| formula | symmetry | functional | remark | predicted absorption edge offset above Eg [eV] |
|---|---|---|---|---|
| monoclinic SmAcBe₂O₅ | C2 | ML-r2SCAN shifted to the HSE06 gap | 4f levels left out | 0.518 |
| triclinic CaMnS₃ | P1̄ | ML-r2SCAN+U shifted to the HSE06 gap | - | 0.156 |